Estimated by a model fitted to DFT

With estimated r2SCAN+rVV10, we obtain for a hexagonal Zn(10-10)/tetragonal YSi2(103) junction a work per unit area to separate the interface into two free surfaces of 1.3 J/m2.
Calculations on Hf(0001) on top of In2O3(01−12) (corundum type) with estimated r2SCAN+rVV10 (remark: this method failed a lab check: a work of adhesion's change between two substrates) yield a reversible work per unit area to separate the interface into two free surfaces of 4.9 J/m2.
Calculations on a wurtzite-derived Zn2PN3(100)/orthorhombic Sr2Sn(100) junction with estimated r2SCAN+rVV10 yield a work per unit area to separate the interface into two free surfaces of 1.4 J/m2.
Calculations on Fd-3m LaPt2(111) on Pm-3n V3Ge(100) with estimated r2SCAN+rVV10 yield a work per unit area to separate the interface into two free surfaces of 3.4 J/m2.
Calculations on a fcc Pt(100)/tetragonal TlAlF4(001) junction with estimated r2SCAN+rVV10 (remark: this method failed a lab check: work of separation) yield a work per unit area to separate the interface into two free surfaces of 0.7 J/m2.
Calculations on a tetragonal MoO2(001)/trigonal CdAs2O6(10-10) junction with estimated r2SCAN+rVV10 (remark: this method failed a lab check: work of separation) yield a work per unit area to separate the interface into two free surfaces of 3.1 J/m2.
With estimated r2SCAN+rVV10, we obtain for a cubic TaN(100)/cubic RbMnF3(100) junction (remark: this method failed a lab check: work of separation) a work per unit area to separate the interface into two free surfaces of 1.4 J/m2.
With estimated r2SCAN+rVV10, we obtain for a bcc Ta(110)/orthorhombic CaTi2O4(010) junction a work per unit area to separate the interface into two free surfaces of 3 J/m2.